* AmOBr (P4/nmm): ML-PBEsol+U vibrational frequency with the highest IR intensity 340 1/cm